Machine-learning estimates for materials that may not exist (not first-principles results).

compound  functional  remark  result
Ba0.5Sr0.5HfO3/BaZr0.75Hf0.25O3 on Ba0.5Sr0.5ZrO3(001)  an ML model of a dielectric-dependent hybrid+SOC  this method failed a lab check  barrier height for electrons going from Ba₀.₅Sr₀.₅HfO₃ to BaZr₀.₇₅Hf₀.₂₅O₃ -0.61 eV
β-Al0.25In0.25Ga1.5O3/β-Al1.5Ga0.5O3 on β-Ga2O3(010)  an ML model of a dielectric-dependent hybrid+SOC  this method failed a lab check  barrier height for electrons going from β-Al₀.₂₅In₀.₂₅Ga₁.₅O₃ to β-Al₁.₅Ga₀.₅O₃ 1.47 eV
β-Al₁.₂₅In₀.₂₅Ga₀.₅O₃/β-(In₀.₁₂₅Ga₀.₈₇₅)₂O₃ interface, (010) orientation, at the in-plane lattice constant of β-Al₀.₅In₀.₂₅Ga₁.₂₅O₃  an ML model of a dielectric-dependent hybrid+SOC  this method failed a lab check  barrier height for electrons going from β-Al₁.₂₅In₀.₂₅Ga₀.₅O₃ to β-In₀.₂₅Ga₁.₇₅O₃ -0.95 eV
La0.5Bi0.5InO3/SrSnO3 on BiScO3(001)  an ML model of a dielectric-dependent hybrid+SOC  this method failed a lab check  barrier height for electrons going from La₀.₅Bi₀.₅InO₃ to SrSnO₃ -1.05 eV